Surrogate-model predictions for materials that may not exist:

When β-Al0.5Ga1.5O3/β-Al0.75In0.5Ga0.75O3 on β-Al0.5In0.5GaO3(001) is calculated with an ML model of a dielectric-dependent hybrid + SOC (remark: this method failed a lab check), the hole barrier from the first layer into the second is 0.0 eV.

We ran an ML model of a dielectric-dependent hybrid + SOC on KTa0.5Sb0.5O3/KNbO3 on KNb0.5Sb0.5O3(001) (remark: this method failed a lab check) and found that its hole barrier from the first layer into the second is -0.5 eV.

We ran an ML model of a dielectric-dependent hybrid + SOC on a β-Al0.25In0.5Ga1.25O3/β-Al0.5In0.25Y1.25O3 heterostructure, (−201) orientation, at the in-plane lattice constant of β-Ga2O3 (remark: this method failed a lab check) and found that its hole barrier from the first layer into the second is 0.3 eV.

We ran an ML model of a dielectric-dependent hybrid + SOC on a β-Al0.25In0.5Ga1.25O3/β-AlIn0.5Ga0.5O3 heterostructure, (001) orientation, at the in-plane lattice constant of β-Ga2O3 (remark: this method failed a lab check) and found that its hole barrier from the first layer into the second is 0.2 eV.

When a β-Al1.5Ga0.5O3/β-Al1.5In0.5O3 heterostructure, (010) orientation, at the in-plane lattice constant of β-Ga2O3 is calculated with an ML model of a dielectric-dependent hybrid + SOC (remark: this method failed a lab check), the hole barrier from the first layer into the second is 0.1 eV.

When a β-Al1.25In0.5Ga0.25O3/β-Al0.75In0.25GaO3 heterostructure, (010) orientation, at the in-plane lattice constant of β-Ga2O3 is calculated with an ML model of a dielectric-dependent hybrid + SOC (remark: this method failed a lab check), the hole barrier from the first layer into the second is -0.2 eV.

When a β-Ga2O3/β-AlIn0.25Ga0.75O3 heterostructure, (001) orientation, at the in-plane lattice constant of β-Al0.5Ga1.5O3 is calculated with an ML model of a dielectric-dependent hybrid + SOC (remark: this method failed a lab check), the hole barrier from the first layer into the second is 0.1 eV.

When K0.5Ag0.5TaO3/LaAl0.25Sc0.75O3 on BaHf0.25Ti0.75O3(001) is calculated with an ML model of a dielectric-dependent hybrid + SOC (remark: this method failed a lab check), the hole barrier from the first layer into the second is 0.2 eV.

We ran an ML model of a dielectric-dependent hybrid + SOC on a β-Ga2O3/β-AlGaO3 heterostructure, (001) orientation, at the in-plane lattice constant of β-Al0.75In0.25GaO3 (remark: this method failed a lab check) and found that its hole barrier from the first layer into the second is 0.1 eV.

When PbSnO3/AgNbO3 on NdScO3(001) is calculated with an ML model of a dielectric-dependent hybrid + SOC (remark: this method failed a lab check), the hole barrier from the first layer into the second is -0.3 eV.

When NaNbO3/KNb0.5Sb0.5O3 on NdGaO3(001) is calculated with an ML model of a dielectric-dependent hybrid + SOC (remark: this method failed a lab check), the hole barrier from the first layer into the second is 0.3 eV.

When a LaScO3/CaHf0.5Ti0.5O3 heterostructure, (001) orientation, at the in-plane lattice constant of Ba0.5Ca0.5TiO3 is calculated with an ML model of a dielectric-dependent hybrid + SOC (remark: this method failed a lab check), the hole barrier from the first layer into the second is 0.3 eV.